Learned estimates of DFT results for known or invented materials (not simulated directly):

When 76.7PbO·16.3Al2O3·7BaO glass is calculated with ML-r²SCAN+rVV10 (remark: a learned potential made the glass), the formation energy relative to the pure elements is -1.92 eV per atom.

We ran ML-r²SCAN+rVV10 on amorphous Al22S78 (remark: a learned potential made the glass) and found that its formation energy relative to the pure elements is -0.50 eV per atom.

We ran ML-r²SCAN+rVV10 on (SiO2)0.77(TeO2)0.16(GeO2)0.07 glass (remark: a learned potential made the glass) and found that its formation energy relative to the pure elements is -2.59 eV per atom.

When 51B2O3·49La2O3 glass is calculated with ML-r²SCAN+rVV10 (remark: a learned potential made the glass), the formation energy relative to the pure elements is -3.27 eV per atom.

When 74.1Al2O3·11.1Li2O·14.8SiO2 glass is calculated with ML-r²SCAN+rVV10 (remark: a learned potential made the glass), the formation energy relative to the pure elements is -3.14 eV per atom.

We ran ML-r²SCAN+rVV10 on 35.3In2O3·39.1SnO2·15Al2O3·10.5WO3 glass (remark: a learned potential made the glass) and found that its formation energy relative to the pure elements is -2.08 eV per atom.

When Ge65Si35 glass is calculated with ML-r²SCAN+rVV10 (remark: a learned potential made the glass), the formation energy relative to the pure elements is 0.18 eV per atom.

We ran ML-r²SCAN+rVV10 on In18Ge7Te8Se67 glass (remark: a learned potential made the glass) and found that its formation energy relative to the pure elements is -0.25 eV per atom.